Calculated results with some random noise added

| compound | system | functional | remark | E_bind for N_{i}^+1 + N_{i}^+1 ⇌ (N_{i}-N_{i})^+2 (energy released on pairing) [eV] |
|---|---|---|---|---|
| monoclinic HfO2 | N–N defect pair (N_{i}–N_{i}) | approximate HSE06 | N_i can rearrange into a lower defect | 1.9 |